Machine-learning estimates, not calculations

SiC, C-site S with an adjacent C vacancy in charge state 0, 3C
functional: estimated HSE06
migration barrier: 4.17 eV